Every entry in this file is a machine-learned estimate of what the listed functional would return, not a calculated or measured result. Some random noise has been added.

For reference, the estimated hybrid DFT (HSE06) association energy (positive means attraction) for neutral pair from neutral constituents for the V_P–N_i complex in zinc-blende indium phosphide (F-43m, cubic) is 3.9 eV.
If estimated hybrid DFT (HSE06) is used for the defect in diamond cubic Si (Fd-3m) made by adding an extra Ta atom between lattice sites to a dopant-vacancy complex of composition C3V, the resulting interstitial binding energy (relative to the existing neutral cluster and a distant neutral interstitial, positive if bound) is about 4.56 eV.
When the iron–hydrogen complex (Fe_i–H_i) in wurtzite gallium(III) nitride (P63mc, hexagonal) is treated with estimated hybrid DFT (HSE06), the pairing energy (neutral defects, energy released on pairing) is 1.07 eV.
The value we adopt for the estimated hybrid DFT (HSE06) E_bind (neutral pair from neutral constituents, positive if bound) of substitutional In on the La site adjacent to Ni in an interstitial position in hexagonal lanthanum oxide (P-3m1) is 1.56 eV.
For a vacant site bordered by two In in substitutional positions in Si-I with interstitial Zn attached, estimated hybrid DFT (HSE06) gives the neutral-interstitial binding energy as 3.4 eV.
Estimated DFT (r2SCAN) interfacial segregation energy (energy at the preferred interface site, taking the semiconductor interior as zero) for the Ti2Ga3/Ge(111) heterointerface hosting the Bi_Ge substitutional defect (remark: an idealized interface): -1.8 eV.
For a layer of Cu(111) on a substrate of TiN(001) with 7.0e14 O atoms per square centimetre sandwiched between them (remark: not checked against measurements), estimated DFT (r2SCAN) gives the relaxed film-substrate work of separation as 1.7 J m⁻².
Q: What is the estimated DFT (r2SCAN) segregation energy (energy change on moving the dopant from inside the semiconductor to its most stable interface site) for a single Ti interstitial where a-Hf0.6Mg0.4O1.6 meets Si(001) (remark: an idealized interface; a learned potential made the glass)? A: -1.1 eV.
Estimated DFT (r2SCAN) puts the relaxed adhesion energy (work per area to split the interface, minimized over which surface keeps the impurity) for the Ga(010)/WSi2(101) boundary decorated with an amount of F equivalent to 1.25 ML (remark: not checked against measurements) at about 0.08 J m⁻².
Within estimated hybrid DFT (HSE06), the binding energy of the added interstitial for a complex of one vacancy and four Sn on adjoining lattice sites in diamond cubic Si (Fd-3m) after capturing the Nb_i defect (remark: all defects neutral) comes to 1.6 eV.
For an added Co atom on top of the layer directly beside the Ba-on-W substitution in single-layer WS2, the binding energy (cost of moving the two defects far apart, all species neutral) at the estimated hybrid DFT (HSE06) level of theory is about 2.4 eV.
For Au(111) on TaSi2(10-11) with an amount of Cl equivalent to 0.40 ML trapped beneath the film (remark: not checked against measurements), the estimated DFT (r2SCAN) relaxed separation energy per unit area is about 0.09 J m⁻².
For the interface between Cu(111) and WO3(010) containing Mg impurities at 8.1e14 cm⁻² (remark: this method failed a lab check: a work of adhesion's change between two substrates), we find the estimated r2SCAN+rVV10 relaxed separation energy per unit area to be about 1.9 J m⁻².
Estimated hybrid DFT (HSE06) | a pair made of interstitial nickel and interstitial aluminum in diamond-cubic germanium (Fd-3m, No. 227) | E_bind (positive = bound) for neutral pair from neutral constituents | 1.1 eV
Going by estimated hybrid DFT (HSE06), the binding energy (neutral defects, isolated defects minus complex) for an Y substitutional neighboring a Mg substitutional (YGe–MgGe) in Ge should be 2.0 eV.
Estimated hybrid DFT (HSE06) predicts the cumulative binding energy for the P2ZnV cluster in diamond cubic Si (Fd-3m) (remark: all defects neutral) to be about 5.42 eV.
This section concerns Co on Si's site next to Se on Si's site in diamond cubic Si (Fd-3m), whose binding energy (positive if they attract) (between neutral defects) in estimated hybrid DFT (HSE06) is 1.84 eV.
With exchange and correlation described by estimated DFT (r2SCAN), the relaxed work of separation (impurity left on the energetically preferred surface) for an interface holding H impurities at 5.3e14 cm⁻² between Co(0001) and BaO(001) (remark: not checked against measurements) is 0.9 J m⁻².
